Estimates for ideal, clean interfaces

Task: estimate the ML-estimated r2SCAN+rVV10 result for NaCl(110) with an In(101) overlayer (remark: this method failed a lab check: a work of adhesion's change between two substrates).
Answer: work of separation 0.34 J/m²

Q: What does ML-estimated r2SCAN+rVV10 give for P63mc CdBr2(0001) [4H polytype] on Fm-3m RbI(100)?
A: The work of separation is 0.16 J/m².

Q: What does ML-estimated r2SCAN+rVV10 give for cubic LaP(100) deposited on scheelite HfGeO4(001)?
A: The work of separation is 0.86 J/m².

Q: What does ML-estimated r2SCAN+rVV10 give for hexagonal Hf2S(0001) deposited on cubic NdB6(111)?
A: The work of separation is 3.38 J/m².

Task: estimate the ML-estimated r2SCAN+rVV10 result for tetragonal NbRu(110) deposited on rhombohedral NiS(11-20).
Answer: work of separation 3.32 J/m²

Q: What does ML-estimated r2SCAN+rVV10 give for tetragonal LaCuOS(102) deposited on orthorhombic LaScO3(100)?
A: The work of separation is 1.05 J/m².

Task: estimate the ML-estimated r2SCAN+rVV10 result for orthorhombic AlInN2(100) [wurtzite (11-20)] deposited on tetragonal CuBSe2(101).
Answer: work of separation 1.42 J/m²

Q: What does ML-estimated r2SCAN+rVV10 give for P4/nmm Ta2Se(001) on R-3m TlBiS2(10-14) (remark: this method failed a lab check: work of separation)?
A: The work of separation is 0.38 J/m².

Q: What does ML-estimated r2SCAN+rVV10 give for cubic ScAl3(110) deposited on cubic PbTe(110) (remark: this method failed a lab check: work of separation)?
A: The work of separation is 1.06 J/m².

Task: estimate the ML-estimated r2SCAN+rVV10 result for rhombohedral Y2C(0001) deposited on tetragonal NbTe4(110).
Answer: work of separation 2.27 J/m²

Task: estimate the ML-estimated r2SCAN+rVV10 result for monoclinic Pd5B2(100) deposited on C15 PrPt2(110).
Answer: work of separation 3.12 J/m²

Task: estimate the ML-estimated r2SCAN+rVV10 result for R-3m RbDyO2(0001) on R-3m B6P(01-12).
Answer: work of separation 0.41 J/m²

Task: estimate the ML-estimated r2SCAN+rVV10 result for rhombohedral PtTe(0001) deposited on body-centered cubic Na(111).
Answer: work of separation 0.94 J/m²

Q: What does ML-estimated r2SCAN+rVV10 give for cubic SrHg(100) deposited on tetragonal AgLaOS(001) (remark: this method failed a lab check: work of separation)?
A: The work of separation is 2.34 J/m².

Task: estimate the ML-estimated r2SCAN+rVV10 result for AlF3(10−10) with a Tl(0001) overlayer (remark: this method failed a lab check: a work of adhesion's change between two substrates).
Answer: work of separation 0.26 J/m²

Task: estimate the ML-estimated r2SCAN+rVV10 result for B2 YbIn(110) deposited on trigonal Ta2C(0001).
Answer: work of separation 3.02 J/m²

Q: What does ML-estimated r2SCAN+rVV10 give for Re(0001) on BaO(110) (rock salt structure) (remark: this method failed a lab check: a work of adhesion's change between two substrates)?
A: The work of separation is 1.36 J/m².

Task: estimate the ML-estimated r2SCAN+rVV10 result for hexagonal Sm(0001) deposited on CsCl-type TiTc(100).
Answer: work of separation 3.95 J/m²

Q: What does ML-estimated r2SCAN+rVV10 give for hexagonal ScB2(11-20) deposited on tetragonal InPS4(100) (remark: this method failed a lab check: work of separation)?
A: The work of separation is 2.05 J/m².

Q: What does ML-estimated r2SCAN+rVV10 give for cubic CoSi(110) deposited on half-Heusler YNiSb(110) (remark: this method failed a lab check: work of separation)?
A: The work of separation is 2.89 J/m².

Q: What does ML-estimated r2SCAN+rVV10 give for KTaO3(110) with a Zn(0001) overlayer (remark: this method failed a lab check: a work of adhesion's change between two substrates)?
A: The work of separation is 0.61 J/m².

Q: What does ML-estimated r2SCAN+rVV10 give for cubic AcH2(111) deposited on hexagonal close-packed Lu(10-11)?
A: The work of separation is 1.71 J/m².

Q: What does ML-estimated r2SCAN+rVV10 give for orthorhombic Nb3B4(101) deposited on hexagonal CuS(0001)?
A: The work of separation is 3.48 J/m².

Task: estimate the ML-estimated r2SCAN+rVV10 result for body-centered cubic Li(110) deposited on cubic BN(111)A (remark: this method failed a lab check: work of separation).
Answer: work of separation 2.27 J/m²